Machine-learning estimates, not calculations

Calculations on a Mg–Lu defect pair (Mg_{Hf}–Lu_{Hf}) in monoclinic HfO2 (P21/c, #14) with ML-predicted HSE06 (remark: shallow levels aren't counted) yield an E(-1/-3) - E_VBM of 1.68 eV.